Machine-learning estimates, not calculations

Within estimated r²SCAN+rVV10, TiSb₂(101) [I4/mcm] deposited on PrPt₂(100) [Fd-3m] is found to have a W_sep of 2.6 J m-2.
Within estimated r²SCAN+rVV10, Co₂AlSi₂(0001) [P-3m1] deposited on CeO₂(111) [Fm-3m] (remark: this method failed a lab check: work of separation) is found to have a W_sep of 2.5 J m-2.
Within estimated r²SCAN+rVV10, Cd(10-10) [P6₃/mmc] deposited on NbN(10-11) [P-6m2] is found to have a W_sep of 2.6 J m-2.
Co(100) [Fm-3m] deposited on SmRh(110) [Pm-3m] was studied in estimated r²SCAN+rVV10, where its W_sep equals 3.3 J m-2.